These calculated values have been blurred a little, so none is exact

- alpha-Al2O3 [R-3c], complex of a substitutional zinc impurity at the aluminum site and a substitutional magnesium impurity at the aluminum site (Zn_{Al}–Mg_{Al}): approximate HSE complex binding energy (positive means attraction) for neutral defects 0.77 eV